Formula; Symmetry; Theory; Result
Ba4La4Ga6RuRh; Pmm2; ML-DFT-r2SCAN; ε2^inter(3 eV) 11.9
β-Ca₃Al₂N₄; -; ML-DFT-r2SCAN; electron Fröhlich parameter αe 2.26
OsF₄; #43; ML-DFT-r2SCAN; frequency of the highest phonon mode 723 cm⁻¹
YScPd₂Ga₂; #164; ML-DFT-r2SCAN; ε2^inter(1.5 eV) 14.4